Estimates for ideal, clean interfaces

GaSb(100)/LuNiSb(100) stack by ML-r²SCAN+rVV10 → work of separation 2.2 J/m²
MoSi₂(101)/Ta₂Se(001) stack by ML-r²SCAN+rVV10 → work of separation 0.6 J/m²
Ir(111)/ThP(100) stack by ML-r²SCAN+rVV10 → work of separation 3.6 J/m²
Fm-3m Pb(110) on C2/m TaTe2(20-1) by ML-r²SCAN+rVV10 → work of separation 0.6 J/m²
SrSn₂As₂(0001)/MoP₂(021) stack by ML-r²SCAN+rVV10 → work of separation 1 J/m²
Fm-3m ScAs(100) on P63/mmc Mg(0001) by ML-r²SCAN+rVV10 → work of separation 1.1 J/m²
Zr₅Ge₃(101̄0)/Rb₂PtCl₆(110) stack by ML-r²SCAN+rVV10 (remark: this method failed a lab check: work of separation) → work of separation 2.3 J/m²
InP(110)/RuIn₃(101) stack by ML-r²SCAN+rVV10 → work of separation 1.6 J/m²
P3121 Se(10-10) on P4/nmm BaZrN2(001) by ML-r²SCAN+rVV10 → work of separation 0.8 J/m²
ZrS(001)/BiGaO₃(100) stack by ML-r²SCAN+rVV10 (remark: this method failed a lab check: work of separation) → work of separation 1.1 J/m²
TaB(111)/Hf₃Te₂(001) stack by ML-r²SCAN+rVV10 → work of separation 1.1 J/m²
P4/mmm MnIr(112) on Fm-3m KCl(100) by ML-r²SCAN+rVV10 (remark: this method failed a lab check: work of separation) → work of separation 0.6 J/m²
VH₂(110)/ThRh₃(110) stack by ML-r²SCAN+rVV10 → work of separation 4.3 J/m²
Ti₂Se(010)/rhombohedral InSe(0001) stack by ML-r²SCAN+rVV10 (remark: this method failed a lab check: work of separation) → work of separation 1.6 J/m²
Ge₄As₂Te₇(0001)/Ba₃P₂O₈(0001) stack by ML-r²SCAN+rVV10 → work of separation 0.3 J/m²
Zr₂InN(0001)/GaP(100) stack by ML-r²SCAN+rVV10 (remark: this method failed a lab check: work of separation) → work of separation 3.1 J/m²